Surrogate-model predictions for materials that may not exist (not first-principles results)

With ML-r2SCAN+rVV10, we obtain for orthorhombic Th3C4As (space group No. 23) an estimated band gap of 0.00 eV.

Calculations on monoclinic PdAgZn6Zr (space group No. 12) with ML-DFT (r2SCAN) yield a bulk modulus of 115 GPa.

With ML-r2SCAN+rVV10, we obtain for tetragonal ordered Ga0.75In0.25P (space group No. 137) (remark: without LO-TO splitting) a highest zone-center phonon of 389 cm⁻¹.

With ML-DFT-PBEsol, we obtain for hexagonal InMgLa (space group No. 189) a phonon-limited resistivity at 300 K of 65 μΩ cm.

With ML-r2SCAN+U, we obtain for the orthorhombic CoScTe2O (121) surface (space group No. 62) an ionization energy of 4.95 eV.

With ML-r2SCAN+rVV10, we obtain for amorphous BSiTiOx (B:Si:Ti = 71:17:12) (remark: a learned potential made the glass) a formation energy of -2.69 eV/atom.

Calculations on monoclinic Ag2CuNa2RbN2 (space group No. 12) with ML-DFT (r2SCAN) yield a formation energy of 0.00 eV per atom.

With ML-DFT (r2SCAN), we obtain for the monoclinic UScCa2S6 (010) surface (space group No. 14) (from the bulk band edges) an ionization energy of 5.87 eV.